Estimates, from a fitted model

Columns: ML-estimated formation enthalpy [eV/atom]; ML-estimated bulk modulus [GPa]; ML-estimated Debye temperature [K]
Nb5N3, -1.00 270 490
HfCu₃, -0.17 130 290
Mo₀.₈₉Pt₂.₁₁, -0.25 280 340
Pt₃P, -0.37 230 200
NaCaHg3PO7, -1.76 78 250
Rb₂Eu₂Bi₄Cl₂O₉, -2.07 46 210
Li6In2Re4Si7, -0.26 100 360
NiH2, 0.01 140 590